Predictions of a model fitted to DFT for real and hypothetical materials (not calculations).

With ML-r²SCAN, we obtain for crystalline TcZr on amorphous ZrO2 (remark: a learned potential made the glass) a work per unit area to separate the interface without relaxation of 4.1 J m⁻².
With ML-r2SCAN+rVV10, we obtain for a (011)-oriented orthorhombic Li$_{4}$Sr$_{3}$Po$_{4}$ surface [Immm] an E$_{surf}$ of 0.5 J m⁻².
With an ML model of the study of adsorption in HSE06 (starting from r2SCAN's structures), we obtain for a (010)-oriented orthorhombic LaIn$_{2}$PN$_{4}$ surface [Pmn2$_{1}$] an E$_{ad}$ of O using HSE06 of 1.1 eV.
Calculations on trigonal intermetallic Sc$_{6}$CuNi$_{4}$Pd [P$\bar{3}$m1] with ML-r²SCAN yield a plasma frequency of 5.2 eV.